compound & functional & remark & Ec − EF at the interface [eV] \\
\hline
AlGaSb2(001)/TiB interface & ML-r²SCAN with HSE06 band edges & this method failed a lab check & 0.5 \\
HfOs on Si(110) & ML-r²SCAN with HSE06 band edges & this method failed a lab check & 0.3 \\
NbIr3 on 4H-SiC(000-1) & ML-r²SCAN with HSE06 band edges & this method failed a lab check & 1.1 \\
AlN(000-1)/Zr3Ir interface & ML-r²SCAN with HSE06 band edges & this method failed a lab check & 1.5 \\
Ge(110)/Pt3Sn interface & ML-r²SCAN with HSE06 band edges & this method failed a lab check & 0.6 \\
diamond(100)/PdCoO2 interface & ML-r²SCAN with HSE06 band edges & this method failed a lab check & 3.5 \\
O-terminated diamond(110)/ZrIr2 interface & ML-r²SCAN with HSE06 band edges & this method failed a lab check & 3.7 \\
Ti3Sb on GaAs(110) & ML-r²SCAN with HSE06 band edges & this method failed a lab check & 0.5 \\
O-terminated diamond(100)/GdSi2 interface & ML-r²SCAN with HSE06 band edges & this method failed a lab check; 4f levels left out & 3.1 \\
NbB on F-terminated diamond(001) & ML-r²SCAN with HSE06 band edges & this method failed a lab check & 0.9 \\
InGaAs2(001)/Rh3Te2 interface & ML-r²SCAN with HSE06 band edges & this method failed a lab check & 0.1 \\
AlGaAs2(001)/MgY interface & ML-r²SCAN with HSE06 band edges & this method failed a lab check & 0.5 \\
YS on O-terminated diamond(110) & ML-r²SCAN with HSE06 band edges & this method failed a lab check & 3.7 \\
AlP(001)/Pd3Pb interface & ML-r²SCAN with HSE06 band edges & this method failed a lab check & 0.8 \\
YCu5 on SiGe(001) & ML-r²SCAN with HSE06 band edges & this method failed a lab check & 0.4 \\
BaSi6 on Si(111) & ML-r²SCAN with HSE06 band edges & this method failed a lab check & 0.7 \\
SiGe(100)/ZrOs2 interface & ML-r²SCAN with HSE06 band edges & this method failed a lab check & 0.5 \\
SiGe(110)/RhSi interface & ML-r²SCAN with HSE06 band edges & this method failed a lab check & 0.8 \\
AlAs(001)/MoIr3 interface & ML-r²SCAN with HSE06 band edges & this method failed a lab check & 0.9 \\
ZrIr3 on F-terminated diamond(001) & ML-r²SCAN with HSE06 band edges & this method failed a lab check & 0.8 \\
Si(110)/NbO interface, with Sc segregation & ML-r²SCAN with HSE06 band edges & this method failed a lab check & 0.3 \\
TiSb2 on Ge(111) & ML-r²SCAN with HSE06 band edges & this method failed a lab check & 0.6 \\
Ge(111)/PdGe interface & ML-r²SCAN with HSE06 band edges & this method failed a lab check & 0.7 \\
Si(100)/VB interface & ML-r²SCAN with HSE06 band edges & this method failed a lab check & 0.5 \\
VPd3 on AlGaSb2(001) & ML-r²SCAN with HSE06 band edges & this method failed a lab check & 0.5 \\
ScGa3 on AlP(001) & ML-r²SCAN with HSE06 band edges & this method failed a lab check & 0.4 \\
MgRh on In2AsP(110) & ML-r²SCAN with HSE06 band edges & this method failed a lab check & 0.0 \\
GaN(000-1)/YIn interface & ML-r²SCAN with HSE06 band edges & this method failed a lab check & 0.5 \\
NbO on β-Ga2O3(100) & ML-r²SCAN with HSE06 band edges & this method failed a lab check & 0.5 \\
AlAs(001)/ZrRu interface & ML-r²SCAN with HSE06 band edges & this method failed a lab check & 0.7 \\
3C-SiC(110)/MoNi3 interface & ML-r²SCAN with HSE06 band edges & this method failed a lab check & 0.6 \\
β-Ga2O3(-201)/LaPd3 interface & ML-r²SCAN with HSE06 band edges & this method failed a lab check & 0.0 \\